Estimated by a model fitted to DFT

formula & space group & system & functional & migration barrier [eV] \\
\hline
AlN & P63mc & interstitially diffusing Br with charge +3, wurtzite & ML-estimated HSE06 & 2.01 \\
zinc-blende ZnTe & - & 0 state of the S_Te–V_Te complex & surrogate r2SCAN & 1.93 \\